Compound  Symmetry  Functional  Remark  Predicted minimum direct band gap [eV]
CsSbTe2  C2/c  ML-vdW-DF-cx  -  1.1
lithium magnesium fluoride Li7Mg4F15  P2_1  ML-HSE06  -  9.5
Ra2ZnSbP  Cmc2_1  ML-HSE06  -  1.0
Na2VBiNF11  P-1  ML-r2SCAN+rVV10  -  2.0
Ba8In2B4Te2Se15  Cccm  ML-HSE06  -  2.4
KNa2AsBr6  I4/mmm  ML-HSE06  -  3.7
LiFeGeO4  R3  ML-HSE06  -  4.6
Ge2SiO4  P4132  ML-HSE06  -  4.7
Zn8Co4Te3S7O14  P-1  ML-r2SCAN  -  1.5
potassium iron fluoride K6FeF8  R-3m  ML-r2SCAN+U  -  3.1
iron molybdenum oxide Fe2MoO5  P4_2/m  ML-r2SCAN  -  0.5
Li8OBr3Cl3  R-3m  ML-HSE06  -  5.8
ZnAl2SiAs4  Pmn2_1  ML-HSE06  -  2.1
barium calcium tantalum oxide Ba8Ca2Ta6O25  P3  ML-HSE06  -  4.9
dysprosium thulium sulfide DyTm3S6  R3  ML-r2SCAN  4f levels left out  3.0
HoGeI4  P21/m  ML-HSE06  4f levels left out  2.0
LaSiBO5  P21/c  ML-HSE06  -  7.2
Zn6N4S9  P1  ML-HSE06  -  2.8
lithium scandium aluminum oxide Li2ScAlO4  P-1  ML-HSE06  -  6.5
H9C5Br3O2  C2/c  ML-r2SCAN+rVV10  -  3.9
CaMgSe2  Pmc21  ML-HSE06  -  3.4
AgCuBeGeTe4  Pc  ML-HSE06+D3  -  0.9
CdGe3Te4  R3m  ML-HSEsol  -  1.0
calcium cobalt fluoride CaCoF5  Cc  ML-r2SCAN+U  -  2.6
Rb2NpTe2Se  P1  ML-r2SCAN+rVV10  -  0.8
scandium molybdenum oxide Sc2MoO5  P2_1/c  ML-HSE06  -  1.5
CsBiMoSe5  I-4m2  ML-r2SCAN+rVV10  -  0.9
actinium tin sulfide Ac2Sn2S7  Pc  ML-HSE06  -  2.6
Ag2MgGeTe2S2  P1  ML-r2SCAN  -  1.1
cesium iron molybdenum sulfide Cs2FeMoS4  Fddd  ML-HSE06  -  1.4
lithium strontium tantalum oxide LiSr3TaO6  R-3c  ML-GW (G0W0@r2SCAN)  -  6.3
lithium aluminum vanadium oxide Li3AlV2O6  P-1  ML-r2SCAN+U  -  1.3